ML-r2SCAN+rVV10 gives non-crystalline Al–Zr–Bi–O (26.2 at.% Al, 7.3 at.% Zr, 5 at.% Bi and 61.5 at.% O) (remark: a learned potential made the glass) an energy of formation ΔEf of -3.08 eV per atom.
ML-DFT-HSE06 gives the point defect V_Br in Rb2GeBr4 (P4_2/m, no. 84) (remark: further charges may be stable) a (0/-1) level relative to the valence band maximum of 2.71 eV.
ML-DFT-r2SCAN gives Ta3PdGa2C (P3m1, no. 156) a bulk modulus K of 196 GPa.
ML-DFT-r2SCAN predicts that Zr2FeNiSb2 (R3m) (temperature: 300) has an average LTC at 300 K excluding isotope scattering, from r2SCAN Boltzmann transport calculations of 17.5 W/m·K.
ML-HSE06 with spin-orbit coupling predicts that PtSnTe (Pmn21) has a predicted bandgap of 0.00 eV.
ML-DFT-r2SCAN predicts that amorphous Si58O42 oxide (remark: a learned potential made the glass) has a per-atom formation energy of -2.87 eV per atom.
ML-DFT-r2SCAN predicts that Ca3Y2Sb4 (Cc, no. 9) (remark: without LO-TO splitting) has a highest optical phonon frequency at Γ of 209 cm-1.
ML-DFT-r2SCAN predicts that the LuV3C4(0 1 0) surface (Amm2, no. 38) has a work function of 3.57 eV.
ML-DFT-r2SCAN gives the Ta5AlSb2(1 0 1) surface (I4_1/a, no. 88) a specific surface energy of 1.74 J/m^2.
ML-RPBE gives the ordered Hf0.5Zr0.5Rh(1 1 0) surface (Amm2, no. 38) a N adsorption energy (RPBE) of -1.05 eV.
ML-r2SCAN+rVV10 with HSE06 band edges predicts that BaTiO3 (210) [P4mm] deposited on Zn2SnO4 (010) [Imma] [spinel (110)] has a valence-band edge of BaTiO3 above that of Zn2SnO4 of 0.07 eV.
an ML model of the study of adsorption in HSE06+D4 (starting from r2SCAN's structures) gives the Sc3MnZn7Cu3(1 5 1) surface (Cmmm, no. 65) a HSE06-D4 Ead of H of -0.89 eV.
an ML model of a dielectric-dependent hybrid+SOC predicts that PbHf0.75Ti0.25O3/PbZr0.5Sn0.5O3 on KTaO3(001) (remark: this method failed a lab check) has a valence-band edge of PbHf0.75Ti0.25O3 above that of PbZr0.5Sn0.5O3 of 0.27 eV.
ML-DFT-r2SCAN predicts that Sc3TiNi8 (R3m, no. 160) has a Drude plasma energy ħΩ_p of 2.78 eV.
ML-DFT-r2SCAN gives the Y3Ga2AgGeBi2(10-11) surface (P6_3/mmc, no. 194) a work function of 3.78 eV.
ML-DFT-r2SCAN predicts that ScRh deposited on β-Ga2O3 (-201) has an interface energy E_int of -2.19 J/m^2.
ML-r2SCAN+rVV10 gives non-crystalline B:H (63 at.% B and 37 at.% H, 1.373 g/cm3) (remark: a learned potential made the glass) an energy of formation ΔEf of 0.05 eV per atom.
ML-DFT-r2SCAN predicts that SrInRhO4 (P4_122, no. 91) has a mh* of 4.5 m_e.
ML-r2SCAN with hybrid band edges gives amorphous Ga0.6Si0.4O1.46N0.16 on Si (remark: a learned potential made the glass; this method failed a lab check) a conduction-band edge of Ga0.6Si0.4O1.46N0.16 above that of Si of 0.45 eV.
ML-DFT-HSE06 predicts that BaGa2Te2Se2 (Cccm, no. 66) has a high-frequency dielectric constant of 6.18.
ML-DFT-r2SCAN gives Ti3AuN (Cmcm, no. 63) a room-temperature resistivity of 47 micro-ohm cm.
ML-r2SCAN+rVV10 with HSE06 band edges predicts that Fm-3m SnTe(110) on Fm-3m MgO(100) has a valence-band edge of SnTe above that of MgO of 2.16 eV.
ML-DFT-r2SCAN predicts that the MgTiNi2Sb2(1 0 2) surface (I-42d, no. 122) has an ionization potential of 4.20 eV.
ML-DFT-HSE06 predicts that KV2O5 (Pmmn, no. 59) has a high-frequency dielectric constant of 3.80.